Approximate values from a learned model for possibly hypothetical materials (not calculations):

amorphous Sn44Si34Al22 oxide was studied in ML-r²SCAN (remark: a learned potential made the glass), where its zero-frequency dielectric constant equals 9.1.

Within ML-r²SCAN, Sr2LuPaO6 (P21/c) is found to have a predicted energy gap of 3.64 eV.

monoclinic Ni₃Zr₂HfSe₁₅ (C2/m, No. 12) was studied in ML-r2SCAN+rVV10, where its predicted energy gap equals 0.00 eV.

monoclinic C₅H₉Br₃O₂ (P2₁/m, No. 11) was studied in ML-r2SCAN+rVV10, where its hole mass equals 4.4 mₑ.

Bi₂O₃(010)/NaMgAs(001) was studied in ML-r2SCAN+rVV10 with HSE06 band edges, where its barrier height for holes going from Bi₂O₃ to NaMgAs equals -1.90 eV.

P63/mmc Ti3AlC2(0001) on P63/mmc YSF(10-10) was studied in ML-r2SCAN+rVV10 with HSE06 band edges (remark: this method failed a lab check), where its electron injection barrier equals 0.52 eV.

Within an ML model of the study of a defect (r2SCAN, against HSE06's band edges, with one trapped carrier's self-interaction removed), interstitial H in ZrSn2O6 (P-31m) (remark: further charges may be stable) is found to have a defect formation energy E_f (E_F at midgap, most favorable chemical potentials) of -0.08 eV.

amorphous Si48Ta45Al7 oxide was studied in an ML model of a learned potential, where its density (d) equals 4.33 g/cm^3.

Within ML-PBEsol+U, monoclinic ReLiO₃ (P2/c, No. 13) (remark: without LO-TO splitting) is found to have a highest optical phonon frequency at Γ of 800 cm⁻¹.

Within ML-r²SCAN, Zr9Ga2TeCO6 (P-43m) is found to have a plasma energy ħω_p of 2.42 eV.

monoclinic CuTaHf₃S₈ (C2/m, No. 12) was studied in ML-r2SCAN+rVV10, where its incompressibility equals 57 GPa.

Within ML-r2SCAN+rVV10 with HSE06 band edges, the single-layer TiS₃/Al(100) interface (remark: this method failed a lab check) is found to have an electron injection barrier of 0.10 eV.

Within ML-r2SCAN+rVV10, hexagonal BN(0001) on top of AgScSe₂(10-10), fit 2 (remark: this method failed a lab check) is found to have an interface separation energy of 0.24 J/m2.

Al₃₂.₁Si₁₀.₇O₃₂.₆N₂₄.₆ glass was studied in ML-r2SCAN+rVV10 (remark: a learned potential made the glass), where its mass per unit volume equals 3.06 g/cm^3.

Within an ML model of a dielectric-dependent hybrid with spin–orbit coupling, NaNbO3/YLuO3 on SrTiO3(001) (remark: this method failed a lab check) is found to have a barrier height for holes going from NaNbO₃ to YLuO₃ of -0.59 eV.

Within ML-r²SCAN, tetragonal SbIr₂I₉O₂₇ (I-4, No. 82) is found to have a m_e* of 4.1 mₑ.

Within ML-r2SCAN+rVV10, cubic Zn₈Se₃S₅ (I-43m, No. 217) is found to have an incompressibility of 74 GPa.

orthorhombic Cr₃SrSi (Pmmn, No. 59) was studied in ML-r²SCAN, where its plasma energy ħω_p equals 2.25 eV.

Within ML-HSE, monoclinic ZrAl₇InLa₇O₂₄ (C2, No. 5) is found to have a predicted energy gap of 1.18 eV.

Within ML-r2SCAN with hybrid band edges, the Al₀.₇Si₀.₃ON₀.₄₃/GaN insulator-semiconductor interface (remark: a learned potential made the glass; this method failed a lab check) is found to have a barrier height for electrons going from GaN to Al₀.₇Si₀.₃O₁N₀.₄₃ of 2.58 eV.

Within ML-r2SCAN+rVV10, LaH glass (atomic ratio La:H = 83:17, density 2.167 g/cm³) (remark: a learned potential made the glass) is found to have an energy of formation ΔE_f of -0.10 eV per atom.

Within ML-r2SCAN+rVV10, a (001)-oriented monoclinic AcSbSe₃ surface (P2₁/c, No. 14) (from the bulk band edges) is found to have a VBM depth below vacuum of 5.12 eV.

Within ML-RPBE, a (100)-oriented monoclinic NdKGeS₄ surface (P2₁, No. 4) is found to have a ΔE_H (RPBE) of 1.28 eV.

Within ML-r2SCAN+rVV10 with HSE06 band edges, rhombohedral MoS₂(0001)/BaHCl(101) is found to have a barrier height for holes going from MoS₂ to BaHCl of 0.71 eV.

amorphous Sc43Y29Si14Au14 oxide was studied in an ML model of a learned potential, where its density (d) equals 4.42 g/cm^3.

cubic Zn₈Te₇S (F-43m, No. 216) was studied in ML-r2SCAN+rVV10, where its incompressibility equals 54 GPa.

AlO₂H(100)/ZnSiN₂(010) was studied in ML-r2SCAN+rVV10 with HSE06 band edges, where its barrier height for holes going from AlO₂H to ZnSiN₂ equals -1.90 eV.

Within ML-r2SCAN+rVV10 with HSE06 band edges, the NbGe₂(0001)/MgSb₂O₆(101) interface (remark: this method failed a lab check) is found to have an electron injection barrier of 0.12 eV.

Barium dissolved at low concentration in hexagonal manganese (P6₃/mmc, No. 194) was studied in ML-r²SCAN, where its dissolution energy from the elemental solute equals 3.94 eV.

Ag(001) on TiAl-ended Ti3AlC(001) (antiperovskite structure) was studied in ML-r2SCAN+rVV10 (remark: this method failed a lab check), where its work of interfacial separation per unit area equals 2.35 J/m2.

The point defect H_O in rhombohedral SrBa₂TeO₆ (R-3, No. 148) was studied in ML-HSE (remark: further charges may be stable), where its acceptor level (0/−1) above E_v equals 3.67 eV.

a Lu electrode on HfO₂, with 2 O/nm² at the interface was studied in ML-r²SCAN (remark: a learned potential made the glass), where its unrelaxed work of separation equals 4.61 J/m2.